Surrogate-model predictions

Within ML-predicted HSE, Ge on Si's site next to interstitial Cl in HfSiO4 (I41/amd) is found to have a pair binding energy ((Ge(Si)-Cl(i))^{0} formed from Ge(Si)^{0} + Cl(i)^{0}, energy cost of separating the pair) of 0.24 eV.
Within ML-predicted HSE, a complex of K at an interstitial site and interstitial C (K(i)–C(i)) in 4H-silicon carbide is found to have a pair binding energy (Fermi level in the middle of the gap, energy cost of separating the pair) of 0.65 eV.
Within ML-r²SCAN, Cd migration by the vacancy mechanism in Al2O3 (R-3c) (corundum, on Al's site, paired with a vacancy of Al, charge -4) is found to have a migration barrier of 2.48 eV.
Within estimated HSE, Cl on O's site next to interstitial Cu in MgO (Fm-3m) (remark: shallow levels aren't counted) is found to have a (3+/2+) thermodynamic transition level above the valence band edge of 1.92 eV.
A complex of a substitutional S impurity at the O site and a substitutional Cl impurity at the O site (S(O)–Cl(O)) in cubic indium oxide was studied in ML-predicted HSE (remark: shallow levels aren't counted), where its (5+/3+) thermodynamic transition level above the valence band edge equals 0.56 eV.
Within ML-HSE, a complex of a substitutional O impurity at the N site and a substitutional Cl impurity at the N site (O(N)–Cl(N)) in w-aluminum nitride is found to have a pair binding energy (neutral defects, energy cost of separating the pair) of 1.09 eV.
Within surrogate HSE, C on O's site next to Ge on La's site in rhombohedral LaAlO3 (R-3c) is found to have a pair binding energy (Fermi level in the middle of the gap, energy cost of separating the pair) of 2.17 eV.
A complex of H at an interstitial site and a substitutional Ge impurity at the Ga site (H(i)–Ge(Ga)) in zinc-blende gallium arsenide (F-43m) was studied in ML-estimated HSE (remark: shallow levels aren't counted), where its (2+/0) thermodynamic transition level below the conduction band edge equals 0.98 eV.
Within surrogate HSE, a complex of an Y vacancy and a substitutional Sc impurity at the Y site (V(Y)–Sc(Y)) in C-type yttrium oxide is found to have a pair binding energy ((Sc(Y)-V(Y))^{0} formed from Sc(Y)^{0} + V(Y)^{0}, energy cost of separating the pair) of 0.36 eV.
Within surrogate HSE, Al on Sc's site next to Mo on Sc's site in cubic Sc2O3 (Ia-3) is found to have a pair binding energy (Fermi level in the middle of the gap, energy cost of separating the pair) of 0.15 eV.
A complex of a Hf vacancy and a substitutional Fe impurity at the Hf site (V(Hf)–Fe(Hf)) in monoclinic hafnium oxide was studied in ML-predicted HSE (remark: shallow levels aren't counted), where its (5−/6−) thermodynamic transition level below the conduction band edge equals 1.38 eV.
A complex of a substitutional N impurity at the Sb site and a substitutional Be impurity at the Ga site (N(Sb)–Be(Ga)) in cubic gallium antimonide was studied in estimated HSE, where its pair binding energy ((Be(Ga)-N(Sb))^{1-} formed from Be(Ga)^{1-} + N(Sb)^{0}, energy cost of separating the pair) equals 0.01 eV.